Machine-learning estimates for materials that may not exist (not first-principles results)

a-Si–La–Sr–O (23.7 at.% Si, 9 at.% La, 3.2 at.% Sr and 64.1 at.% O); ML-r2SCAN (remark: a learned potential made the glass); static dielectric constant: 9
a-Sn–In–Zr–O (27.5 at.% Sn, 3.7 at.% In, 2.7 at.% Zr and 66 at.% O); ML-r2SCAN (remark: a learned potential made the glass); static dielectric constant: 15
a-Ga–Sr–O (30.1 at.% Ga, 12.3 at.% Sr and 57.5 at.% O); ML-r2SCAN (remark: a learned potential made the glass); static dielectric constant: 11
a-Ta–La–Si–O (13.3 at.% Ta, 12.6 at.% La, 7.3 at.% Si and 66.8 at.% O); ML-r2SCAN (remark: a learned potential made the glass); static dielectric constant: 17
a-AlSe (atomic ratio Al:Se = 12:88); ML-r2SCAN (remark: a learned potential made the glass); static dielectric constant: 9
amorphous Si62Mo32Ti6 oxide; ML-r2SCAN (remark: a learned potential made the glass); static dielectric constant: 6.2
a-Al–Si–O–N (35.6 at.% Al, 8.3 at.% Si, 28 at.% O and 28 at.% N); ML-r2SCAN (remark: a learned potential made the glass); static dielectric constant: 9
amorphous Ga27As18Sb7Se48; ML-r2SCAN (remark: a learned potential made the glass); static dielectric constant: 15
a-Zn–Si–B–O (16.5 at.% Zn, 15.3 at.% Si, 8.5 at.% B and 59.8 at.% O); ML-r2SCAN (remark: a learned potential made the glass); static dielectric constant: 6.7
a-YNH (atomic ratio Y:N:H = 83:11:6, 2.283 g/cm3); ML-r2SCAN (remark: a learned potential made the glass); static dielectric constant: 16
amorphous Al56P15Fe15Na14 oxide; ML-r2SCAN (remark: a learned potential made the glass); static dielectric constant: 8
a-Ta–In–Nb–O (13.7 at.% Ta, 11.1 at.% In, 7 at.% Nb and 68.3 at.% O); ML-r2SCAN (remark: a learned potential made the glass); static dielectric constant: 18